Estimates for ideal, clean interfaces

formula & method & remark & result \\
\hline
Ag(001) on top of CoSi(001) & ML-r²SCAN+rVV10 & this method has passed no lab check, and failed one on pairs that react & interface separation energy 2.21 J/m2 \\
cubic Ir(100)/tetragonal YSi$_2$(101) & ML-r²SCAN+rVV10 & - & work of separation per unit area 4.94 J/m2 \\
Pm-3m TmTl(111) on P213 CoSi(111) & ML-r²SCAN+rVV10 & - & work of separation per unit area 3.07 J/m2 \\
I4/mmm ZrH2(101) on Pnma IrGe(011) & ML-r²SCAN+rVV10 & - & work of separation per unit area 2.71 J/m2 \\
hexagonal Ti$_5$Si$_3$(0001)/cubic Nb$_3$Au(111) & ML-r²SCAN+rVV10 & - & work of separation per unit area 4.55 J/m2 \\
cubic HoHg(111)/cubic Ge(111) & ML-r²SCAN+rVV10 & this method failed a lab check: work of separation & work of separation per unit area 2.42 J/m2 \\
W(110) on Li3PO4(110) (lithiophosphate structure) & ML-r²SCAN+rVV10 & this method failed a lab check: a work of adhesion's change between two substrates & interface separation energy 0.6 J/m2 \\
cubic TaIr$_3$(100)/tetragonal SrMoO$_4$(101) & ML-r²SCAN+rVV10 & this method failed a lab check: work of separation & work of separation per unit area 0.97 J/m2 \\